Compound & Space group & Functional & Unscreened free-carrier plasma energy ħω_p [eV] \\
\hline
Ba-Ag-Au compound BaAg2Au3 & Cmcm, no. 63 & ML-r2SCAN & 3.8 \\
Zr-Y-Ni compound ZrY3Ni12 & P4/mmm, no. 123 & ML-r2SCAN & 3.4 \\
BaY9Ga2Ge6Au2 & Immm, no. 71 & ML-r2SCAN & 2.0 \\
NiPt2Zn9 & I41/amd & ML-r2SCAN & 5.2 \\